compound & space group & method & conduction-band effective mass [m_e] \\
\hline
Ra2TcO4 & I4/mmm & ML-r2SCAN & 0.87 \\
rhombohedral Na2CuHg3F15 & R3m & ML-r2SCAN & 10.0 \\
cubic BaLaAgTeS2 & Pm-3 & ML-r2SCAN+rVV10 & 0.92 \\
orthorhombic KInI4 & Pnna & ML-r2SCAN+rVV10 & 0.74 \\
tetragonal Mg2PaF6 & P42/mnm & ML-r2SCAN & 2.17 \\
orthorhombic CaGa2SiSe6 & P21212 & ML-r2SCAN & 0.49 \\
Cu3TaPo4 & P-43m & ML-r2SCAN & 1.01 \\
triclinic ZnNiF4 & P-1 & ML-r2SCAN+U+rVV10 & 0.51 \\